1. tetragonal Sc5TiS4 [I4/m]: ML-r²SCAN average speed of sound 4.46 km s⁻¹
2. orthorhombic V4Co12SiW6 [Amm2]: ML-r²SCAN average speed of sound 3.68 km s⁻¹
3. rhombohedral Mg2Pd4SnBi [R-3m]: ML-r²SCAN average speed of sound 1.98 km s⁻¹
4. rhombohedral Ca2RhCu [R3m]: ML-r2SCAN+rVV10 average speed of sound 2.18 km s⁻¹
5. trigonal SrCaNi2Ge2 [P-3m1]: ML-r²SCAN average speed of sound 2.67 km s⁻¹
6. tetragonal Zr2Au2In [P4/mbm]: ML-r²SCAN average speed of sound 2.40 km s⁻¹
7. orthorhombic Ba12Y3Ga [Pmma]: ML-r²SCAN average speed of sound 1.52 km s⁻¹
8. triclinic C14H32N6 [P-1]: ML-r2SCAN+rVV10 average speed of sound 2.56 km s⁻¹
9. Al12FeSn3 [Cm]: ML-r²SCAN average speed of sound 3.16 km s⁻¹
10. rhombohedral Sc2AlCrO6 [R3]: ML-r2SCAN+U average speed of sound 5.51 km s⁻¹
11. monoclinic Y4SeAs2Te [P2/m]: ML-r2SCAN+rVV10 average speed of sound 3.26 km s⁻¹
12. tetragonal Ni2AuMg3 [P4/mmm]: ML-r²SCAN average speed of sound 2.69 km s⁻¹
13. Zr2CoPdCu [P21/m]: ML-r²SCAN average speed of sound 2.53 km s⁻¹
14. tetragonal Ca2LaZn2 [P4/mbm]: ML-r²SCAN average speed of sound 2.38 km s⁻¹
15. triclinic Nb9CrGa3W8 [P-1]: ML-r²SCAN average speed of sound 2.90 km s⁻¹
16. monoclinic Ag2Al2TeS3 [C2]: ML-r²SCAN average speed of sound 2.29 km s⁻¹